The numbers that follow are not calculations or measurements: all are machine-learned estimates of what the specified method would give. Some random noise has been added.

Property: binding energy (positive if they attract) (between neutral defects); system: interstitial Hf adjacent to interstitial H in wurtzite beryllium oxide (P63mc, No. 186); ML-predicted HSE value: 1.9 eV.
Estimated binding energy (positive if they attract) (between neutral defects) for the (Cr_i + Na_i) complex in ZnO (ML-predicted HSE): 0.97 eV.
Note that the ML-predicted HSE pair binding energy (energy of the isolated neutral defects minus that of the neutral pair) for La substituting for W and an adsorbed N atom in adjacent positions in the 1L WS2 lattice is 1.4 eV.
The entry for a S_i-In_Ga pair in alpha-GaN records the ML-predicted HSE binding energy (positive if they attract) (between neutral defects) as about 0.8 eV.
The ML-predicted HSE value of the binding energy (positive if they attract) (between neutral defects) for Sb on O's site next to Te on O's site in ZrSiO4 (I41/amd) is 2.1 eV.
If ML-predicted HSE is used for a vacancy of Se next to S on Se's site in 2H-WSe2 (P63/mmc), the resulting binding energy for neutral pair from neutral constituents (> 0 is attractive) is 0.4 eV.
Q: What is the ML-predicted HSE complex binding energy (neutral defects, > 0 is attractive) for a P dopant on an In site next to a Ta dopant on a Ga site in ZnGaInO4 (P2/m, ordered alloy structure)? A: about 0.2 eV.
With exchange and correlation described by ML-predicted HSE, the pairing energy (isolated neutral defects minus neutral pair, positive if bound) for the O-on-S substitution paired with the Mg-on-W substitution at nearest-neighbour distance in 1L WS2 is 0.8 eV.
For the complex formed by a bismuth-on-arsenic substitution and interstitial ruthenium in zincblende gallium(III) arsenide, we find the ML-predicted HSE association energy for neutral pair from neutral constituents (positive = bound) to be 0.2 eV.
Method: ML-predicted HSE; property: E_bind (neutral defects, isolated defects minus complex); structure: a Bi–H defect pair (Bi_{Cd}–H_{i}) in cadmium telluride (CdTe); value: about 1.6 eV.
For a single N atom replacing S directly beside an extra S atom on the monolayer in 1L MoS2 (remark: all defects neutral), we find the ML-predicted HSE pair binding energy to be 1.47 eV.
ML-predicted HSE | Ru on Al's site next to interstitial Sc in α-Al2O3 (R-3c) | pair binding energy (energy cost of separating the pair) for neutral defects | 4.0 eV
For the complex binding energy (isolated defects minus complex) for neutral pair from neutral constituents of Se on O's site next to interstitial Zn in cubic Y2O3 (Ia-3), ML-predicted HSE yields 0.4 eV.
The value we adopt for the ML-predicted HSE pair binding energy for neutral defects (positive = bound) of a Li–vacancy defect pair (Li_Si–V_Si) in β-silicon nitride is 2.7 eV.
If ML-predicted HSE is used for Nb on Ti's site next to Te on O's site in anatase TiO2 (I41/amd), the resulting E_bind (neutral pair from neutral constituents, energy released on pairing) is about -0.23 eV.
